ML estimates for materials that may not exist.

| Compound | Space group | Case | Functional | Ionization potential [eV] |
|---|---|---|---|---|
| BaSrHgAs2 | Cmc21 | (110) surface | ML-r²SCAN | 3.4 |